Task: estimate the ML-DFT-r2SCAN result for a neutral Vac(Nb) center in Nb4BC2 (space group Cmcm) (Nb-rich).
Answer: total moment difference (final − initial) 0.00 μ_B

Q: What does ML-DFT-r2SCAN give for a neutral Vac(Ir) center in IrSi (iridium monosilicide) (space group Pm-3m) (Ir-rich)?
A: The total moment difference (final − initial) is -0.06 μ_B.

Task: estimate the ML-DFT-r2SCAN result for a neutral C vacancy in Ag2CO3 (space group P21/m) (C-rich).
Answer: total moment difference (final − initial) 0.80 μ_B

Task: estimate the ML-DFT-r2SCAN result for a neutral Va(V) center in Mg12MnV5SiSn2 (space group P-6m2) (V-rich).
Answer: total moment difference (final − initial) 2.44 μ_B